{"compound": "TiMo on a-ZrO2, with 4.5 interfacial O atoms per nm²", "method": "ML-DFT (r2SCAN)", "remark": "a learned potential made the glass", "work of separation with slabs frozen at the interface geometry [J/m^2]": 3.83}
{"compound": "crystalline Zr3WC4 on a-HfO2", "method": "ML-DFT (r2SCAN)", "remark": "a learned potential made the glass", "work of separation with slabs frozen at the interface geometry [J/m^2]": 1.79}
{"compound": "Pt3Pd on amorphous HfO2 with 7 O/nm² between them", "method": "ML-DFT (r2SCAN)", "remark": "a learned potential made the glass", "work of separation with slabs frozen at the interface geometry [J/m^2]": 1.99}
{"compound": "Sr3Ir on a-ZrO2", "method": "ML-DFT (r2SCAN)", "remark": "a learned potential made the glass", "work of separation with slabs frozen at the interface geometry [J/m^2]": 2.72}
{"compound": "TaSn on a-Al2O3, with 2 interfacial O atoms per nm²", "method": "ML-DFT (r2SCAN)", "remark": "a learned potential made the glass", "work of separation with slabs frozen at the interface geometry [J/m^2]": 1.22}
{"compound": "crystalline TaVC2 on a-Al2O3", "method": "ML-DFT (r2SCAN)", "remark": "a learned potential made the glass", "work of separation with slabs frozen at the interface geometry [J/m^2]": 1.18}
{"compound": "crystalline Zr3AlC4 on a-HfO2, with 4.5 interfacial O atoms per nm²", "method": "ML-DFT (r2SCAN)", "remark": "a learned potential made the glass", "work of separation with slabs frozen at the interface geometry [J/m^2]": 3.39}
{"compound": "largely disordered ReTl on a-HfO2", "method": "ML-DFT (r2SCAN)", "remark": "a learned potential made the glass", "work of separation with slabs frozen at the interface geometry [J/m^2]": 0.59}